Estimated by a model fitted to DFT

PdHg(111)/KCl(110) interface
functional: ML-predicted r2SCAN+rVV10
remark: this method failed a lab check: work of separation
work of separation: 0.54 J/m²

SnF3(111)/Ar(111) interface
functional: ML-predicted r2SCAN+rVV10
work of separation: 0.14 J/m²

Pm-3m TiIr3(100) on I4/mmm Ba2PbO4(001)
functional: ML-predicted r2SCAN+rVV10
remark: this method failed a lab check: work of separation
work of separation: 2.49 J/m²

Pt(100)/AgScSe2(10-10) interface
functional: ML-predicted r2SCAN+rVV10
remark: this method failed a lab check: work of separation
work of separation: 2.34 J/m²

ZnGeAs2(110)/CaS(100) interface
functional: ML-predicted r2SCAN+rVV10
work of separation: 0.48 J/m²

F-43m ZnTe(110) on Fd-3m Ca2Ta2O7(110)
functional: ML-predicted r2SCAN+rVV10
work of separation: 0.35 J/m²

Zr3O(0001)/LaOBr(001) interface
functional: ML-predicted r2SCAN+rVV10
remark: this method failed a lab check: work of separation
work of separation: 0.68 J/m²

Mo3Si(111)/TaRu(110) interface
functional: ML-predicted r2SCAN+rVV10
work of separation: 4.73 J/m²

Ti6O(10-10)/Nb5N6(0001) interface
functional: ML-predicted r2SCAN+rVV10
work of separation: 5.24 J/m²

W5Si3(101)/monoclinic MoO2(10-1) interface
functional: ML-predicted r2SCAN+rVV10
work of separation: 2.8 J/m²

Cs2Se3(110)/Li2CeP2(0001) interface
functional: ML-predicted r2SCAN+rVV10
work of separation: 0.37 J/m²

Al(111) in contact with BaO(001) (rock salt structure)
functional: ML-predicted r2SCAN+rVV10
remark: this method failed a lab check: a work of adhesion's change between two substrates
work of separation: 1.06 J/m²

Zr(10-10)/Pt3Ge(211) interface
functional: ML-predicted r2SCAN+rVV10
work of separation: 5.02 J/m²

Cr(100)/Co2Al9(001) interface
functional: ML-predicted r2SCAN+rVV10
work of separation: 3.2 J/m²

Fm-3m Yb(110) on I4/mcm Ir3Si(101)
functional: ML-predicted r2SCAN+rVV10
work of separation: 2.92 J/m²

Pmmn Cu3Al(100) on Pnnm RuSb2(010)
functional: ML-predicted r2SCAN+rVV10
remark: this method failed a lab check: work of separation
work of separation: 1.78 J/m²

TaN(11-20) [P-62m]/BeSiN2(100) interface
functional: ML-predicted r2SCAN+rVV10
remark: this method failed a lab check: work of separation
work of separation: 2.55 J/m²

Nb5Se4(100)/TaB(010) interface
functional: ML-predicted r2SCAN+rVV10
work of separation: 2.22 J/m²

LaZn5(10-10)/Sc2C(01-11) interface
functional: ML-predicted r2SCAN+rVV10
work of separation: 2.51 J/m²

Ru5Si3(110)/Mg2Ge(111) interface
functional: ML-predicted r2SCAN+rVV10
remark: this method failed a lab check: work of separation
work of separation: 2.52 J/m²

SrZn2As2(10-11)/TlBiS2(01-12) interface
functional: ML-predicted r2SCAN+rVV10
work of separation: 0.57 J/m²

Al(111) on Sn-ended SrSnO3(010) (orthorhombic perovskite structure)
functional: ML-predicted r2SCAN+rVV10
remark: this method failed a lab check: a work of adhesion's change between two substrates
work of separation: 2.05 J/m²

Pm-3m NdHg(100) on Cmc21 MoP2(111)
functional: ML-predicted r2SCAN+rVV10
work of separation: 2.69 J/m²

NbIr(100)/AlF3(10-14) interface
functional: ML-predicted r2SCAN+rVV10
remark: this method failed a lab check: work of separation
work of separation: 1.32 J/m²

I4/m Ti4O5(101) on Fm-3m Pb(100)
functional: ML-predicted r2SCAN+rVV10
work of separation: 1.77 J/m²

I4/mcm Fe2B(101) on Pna21 CdP2(010)
functional: ML-predicted r2SCAN+rVV10
remark: this method failed a lab check: work of separation
work of separation: 1.65 J/m²

Mo(110) in contact with N-terminated Ti3AlN(111) (antiperovskite structure)
functional: ML-predicted r2SCAN+rVV10
remark: this method has passed no lab check, and failed one on pairs that react
work of separation: 4.55 J/m²

La(111) in contact with TaC(001) (rock salt structure)
functional: ML-predicted r2SCAN+rVV10
remark: this method has passed no lab check, and failed one on pairs that react
work of separation: 2.52 J/m²

Pm-3m BaZrO3(100) on Pn-3m SiC2N4(100)
functional: ML-predicted r2SCAN+rVV10
work of separation: 1.14 J/m²

RbLuS2(10-14)/ZnSe(110) interface
functional: ML-predicted r2SCAN+rVV10
work of separation: 0.58 J/m²

In(101) on HfO2(210) (polar orthorhombic hafnia structure)
functional: ML-predicted r2SCAN+rVV10
remark: this method failed a lab check: a work of adhesion's change between two substrates
work of separation: 0.78 J/m²

P-3m1 PtTe2(0001) on I4/mmm Gd2BiO2(101)
functional: ML-predicted r2SCAN+rVV10
work of separation: 0.7 J/m²